Surrogate-model predictions (not first-principles results):

Calculations on the CaSi/InAs (001) metal-semiconductor junction with ML-r2SCAN yield an interface energy of -0.6 J/m^2.